{"formula": "Nb8O9N7", "sg": "Pmm2", "case": "(010) surface", "xc": "ML-r2SCAN", "ΔE_ads(COOH) at the r²SCAN level [eV]": -1.20}
{"formula": "Mg5B2", "sg": "R-3m", "case": "(10-14) surface", "xc": "ML-RPBE", "adsorption energy of atomic nitrogen at the GGA-RPBE level [eV]": -0.97}
{"formula": "Sr2ZnGeTe4", "sg": "C2/c", "case": "(132) surface", "xc": "an ML model of the study of adsorption in HSE06+D4 (starting from r2SCAN's structures)", "ΔE_ads(CO) at the HSE06-D4 level [eV]": -0.48}
{"formula": "Fe4Ru8Ga3Ge", "sg": "R-3m", "case": "(10-110) surface", "xc": "ML-RPBE", "OH adsorption energy (RPBE) [eV]": -0.13}
{"formula": "Ru2AuGe(110) slab", "sg": "P4/mmm", "xc": "ML-RPBE", "adsorption energy of atomic hydrogen at the GGA-RPBE level [eV]": -0.34}
{"formula": "Tl4RhRu3O14(230) slab", "sg": "Pmna", "xc": "ML-RPBE", "adsorption energy of atomic chlorine at the GGA-RPBE level [eV]": -0.04}
{"formula": "CrAsS(110) slab", "sg": "Pca21", "xc": "ML-RPBE", "adsorption energy of atomic hydrogen at the GGA-RPBE level [eV]": 0.09}
{"formula": "Cr3In(001) slab", "sg": "P4/mmm", "xc": "ML-RPBE", "adsorption energy of atomic hydrogen at the GGA-RPBE level [eV]": -0.23}
{"formula": "NiCuC(10-10) slab", "sg": "P-3m1", "xc": "an ML model of the study of adsorption in HSE06+D4 (starting from r2SCAN's structures)", "H adsorption energy (HSE06+D4) [eV]": -0.61}
{"formula": "Ir2Al9(111) slab", "sg": "P21/c", "xc": "ML-RPBE", "adsorption energy of atomic hydrogen at the GGA-RPBE level [eV]": -0.36}
{"formula": "SbO(PO4)", "sg": "Fddd", "case": "(111) surface", "xc": "an ML model of the study of adsorption in HSE06+D4 (starting from r2SCAN's structures)", "O adsorption energy (HSE06+D4) [eV]": 3.30}
{"formula": "MnNi3SbPd3", "sg": "P21/m", "case": "(100) surface", "xc": "ML-r2SCAN", "ΔE_ads(CO) at the r²SCAN level [eV]": -1.54}
{"formula": "ScIrPdGa", "sg": "F-43m", "case": "(310) surface", "xc": "ML-RPBE", "adsorption energy of atomic carbon at the GGA-RPBE level [eV]": 2.28}
{"formula": "Y2WC3(010) slab", "sg": "Pnma", "xc": "ML-r2SCAN", "ΔE_ads(OH) at the r²SCAN level [eV]": -1.88}
{"formula": "Rh2Mg9", "sg": "P21/c", "case": "(111) surface", "xc": "ML-r2SCAN", "energy of fluorine adsorption with the regularized-restored SCAN (r²SCAN) functional [eV]": -2.52}
{"formula": "Y6GeC2Se3(001) slab", "sg": "C2/m", "xc": "ML-RPBE", "OH adsorption energy (RPBE) [eV]": -1.75}
{"formula": "In3BiTe4(210) slab", "sg": "Pmn21", "xc": "an ML model of the study of adsorption in HSE06+D4 (starting from r2SCAN+rVV10's structures)", "S adsorption energy (HSE06+D4) [eV]": 0.00}
{"formula": "Pd4Cu3As(112) slab", "sg": "I4/mmm", "xc": "ML-r2SCAN", "ΔE_ads(H2O) at the r²SCAN level [eV]": -0.45}
{"formula": "LaN4(116) slab", "sg": "I41/amd", "xc": "ML-RPBE", "adsorption energy of atomic nitrogen at the GGA-RPBE level [eV]": 0.97}
{"formula": "Cs2CdGe4(001) slab", "sg": "Fddd", "xc": "an ML model of the study of adsorption in HSE06+D4 (starting from r2SCAN's structures)", "H adsorption energy (HSE06+D4) [eV]": 0.59}
{"formula": "PbTi7N8(311) slab", "sg": "Fm-3m", "xc": "ML-r2SCAN", "ΔE_ads(OH) at the r²SCAN level [eV]": -1.66}
{"formula": "AgTe(0001) slab", "sg": "R-3m", "xc": "ML-BEEF-vdW, on RPBE's structures", "BEEF-vdW-computed energy of adsorption for OOH [eV]": 4.54}
{"formula": "Ba2Bi2O5(011) slab", "sg": "P21/m", "xc": "an ML model of the study of adsorption in HSE06 (starting from r2SCAN's structures)", "hydrogen adsorption energy calculated with the HSE06 hybrid functional [eV]": 0.42}
{"formula": "Ba3AmTa2O9", "sg": "P-3m1", "case": "(10-11) surface", "xc": "ML-RPBE", "adsorption energy of atomic nitrogen at the GGA-RPBE level [eV]": 0.28}
{"formula": "nickel(II) oxide(311) slab", "sg": "F-43m", "xc": "ML-RPBE", "adsorption energy of atomic oxygen at the GGA-RPBE level [eV]": 1.43}
{"formula": "PdSbS(100) slab", "sg": "P213", "xc": "ML-r2SCAN", "energy of oxygen adsorption with the regularized-restored SCAN (r²SCAN) functional [eV]": 1.52}
{"formula": "La3GdGaNi3B3(201) slab", "sg": "P4mm", "xc": "ML-r2SCAN", "ΔE_ads(COOH) at the r²SCAN level [eV]": -2.53}
{"formula": "Pd4RhGe", "sg": "C2/m", "case": "(20-1) surface", "xc": "ML-RPBE", "adsorption energy of atomic carbon at the GGA-RPBE level [eV]": 2.15}
{"formula": "WPt(100) slab", "sg": "Pm-3m", "xc": "ML-RPBE", "adsorption energy of atomic hydrogen at the GGA-RPBE level [eV]": -0.44}
{"formula": "KTaI6(11-20) slab", "sg": "R-3", "xc": "an ML model of the study of adsorption in HSE06 (starting from r2SCAN+rVV10's structures)", "E_ads of CO (HSE06) [eV]": -0.10}
{"formula": "YRh2Pt3", "sg": "Cmmm", "case": "(041) surface", "xc": "ML-r2SCAN", "energy of sulfur adsorption with the regularized-restored SCAN (r²SCAN) functional [eV]": -2.65}
{"formula": "Ag3S2", "sg": "R32", "case": "(10-11) surface", "xc": "ML-RPBE", "adsorption energy of atomic oxygen at the GGA-RPBE level [eV]": 2.21}